(21-31) rhombohedral Na2BiPaO6 surface (R3, #146), from the bulk band edges; ML-HSE06; ionization potential 7.10 eV
orthorhombic CdAs (Pbca, #61), C at the As position (C_As); ML-HSE06 (remark: further charges may be stable); transition level above valence band (0/-1) 0.01 eV
Sc2P3N7 (P-421m); ML-r2SCAN; estimated band gap 3.02 eV
SnS monolayer supported on Al(110); ML-r2SCAN+rVV10 with HSE06 band edges (remark: this method failed a lab check); electron barrier 0.75 eV
trigonal Tl2SrPbSi2S6 (P-31c, #163); ML-HSE06; estimated band gap 2.50 eV
TiN(001) on IrO2(100) (rutile structure); ML-r2SCAN+rVV10 (remark: this method failed a lab check); work of separation 3.15 J/m²
Ba12InGa3Hg4 (Pm); ML-r2SCAN+rVV10; formation energy -0.41 eV/atom
LaAlCuGe2 (I-4m2); ML-r2SCAN; formation energy -0.52 eV/atom